formula; space group; system; theory; surface energy per unit area [J m-2]
Tl₂Rh₂SnS₆(101̄1) slab; P3̄1m; -; ML-DFT-r2SCAN; 0.41
ZnGaAl2SiAs5; P21; (102) surface; ML-DFT-r2SCAN; 0.72
TaS(110) slab; C2/c; -; ML-DFT-r2SCAN; 0.75
Ca2PtSi2; Immm; (011) surface; ML-DFT-r2SCAN; 0.91
Cu₂Mn₃Te₄(100) slab; I4̄3m; -; ML-DFT-r2SCAN; 0.40
LiY₄Os₂H₁₃(101̄0) slab; P6₃/mmc; -; ML-DFT-r2SCAN; 0.84
Er₂AlGaGe(121) slab; Pmc2₁; -; ML-DFT-r2SCAN; 1.23
CeNiSb; F-43m; (110) surface; ML-DFT-r2SCAN; 1.02
Li2TiO3; Cmc21; (100) surface; ML-DFT-r2SCAN; 0.62
CsGe₆Nb₂₄Te₂₄(210) slab; P4/m; -; ML-r²SCAN+rVV10; 0.20
Mn₄Pt₁₁(100) slab; P4̄3m; -; ML-DFT-r2SCAN; 2.00
HfTaC₂(202̄1) slab; P6₃/mmc; -; ML-DFT-r2SCAN; 2.62
Ba₂GeTe₃(001) slab; P2₁; -; ML-r²SCAN+rVV10; 0.39
CaAl₂P₂(103) slab; I4/mmm; -; ML-DFT-r2SCAN; 0.48
Pr₃RhTe₄(213̄1) slab; R3m; -; ML-r²SCAN+rVV10; 0.76
Fr₃GeS₃(111) slab; C2/c; -; ML-r²SCAN+rVV10; 0.29